Machine-learning estimates, not calculations

According to surrogate HSE06, a vacant Hf site beside Fe substituting for Hf in monoclinic HfO2 (remark: shallow levels aren't counted) has a transition level for -5/-6 relative to the VBM of 4.31 eV.
According to surrogate hybrid DFT (HSE06), a vacancy of P next to interstitial vanadium (V, which isn't a vacancy) in zinc-blende GaP (F-43m) (remark: shallow levels aren't counted) has a (2−/−) double acceptor level above the valence band of 1.93 eV.
According to estimated HSE06, a complex of Cl replacing an As atom and substitutional Sn on the Ga sublattice in zinc-blende GaAs (remark: shallow levels aren't counted) has a thermodynamic charge transition level (+3/+2) from the valence band of 0.31 eV.
According to surrogate HSE06, boron on the yttrium site paired with fluorine replacing an oxygen atom in cubic Y2O3 (remark: shallow levels aren't counted) has a transition level above valence band (-2/-3) of 5.55 eV.
At the estimated HSE06 level, a complex of Ga in place of one Ce atom and N at an O site in ceria (CeO2) (Fm-3m) (remark: shallow levels aren't counted) shows a +4/+3 thermodynamic level (from VBM) of 1.45 eV.
According to ML-HSE06, fluorine in place of one oxygen atom next to sulfur substituting for oxygen in bixbyite In2O3 (remark: shallow levels aren't counted) has a transition level above valence band (+7/+5) of 0.46 eV.
At the ML-predicted HSE06 hybrid DFT level, an interstitial vanadium atom adjacent to beryllium replacing silicon in 4H-silicon carbide (remark: shallow levels aren't counted) shows a (+2/+1) defect level above the top of the valence band of 0.29 eV.
According to estimated HSE06, the Zr-on-Al substitution next to Sn at a site normally held by Al in wurtzite AlN (remark: shallow levels aren't counted) has a ε(+2/0) referenced to the valence band edge of 3.65 eV.
At the ML-predicted HSE06 level, Ga on O's site next to Si on Zr's site in monoclinic ZrO2 (remark: shallow levels aren't counted) shows a transition level for +1/0 relative to the VBM of 3.19 eV.
According to estimated HSE06, interstitial Mn and N at a site normally held by P side by side in ZB InP (remark: shallow levels aren't counted) has a transition level above valence band (+1/0) of 1.05 eV.
At the ML-HSE06 level, Ag on Si's site next to Sn on Si's site in diamond cubic Si (remark: shallow levels aren't counted) shows a 0/-1 ionization level above the VBM of 0.77 eV.
At the ML-estimated HSE06 level, the C_O-H_i complex in cubic Sc2O3 (remark: shallow levels aren't counted) shows an energy of the +3/+1 transition above the valence band top of 2.83 eV.